ML estimates for known or invented materials (not simulated directly)

ML-r2SCAN gives calcium zirconium platinum silicide (Ca2ZrPt4Si3) in P-4m2 a Drude plasma energy ħΩ_p of 3.22 eV.